Properties predicted by machine learning for real and hypothetical materials.

When HoHfB4 (space group P6/mmm) is calculated with ML-r2SCAN, quasi-harmonic to first order, the r²SCAN orientation-averaged coefficient of linear thermal expansion at 300 K is 5.7 ppm/K.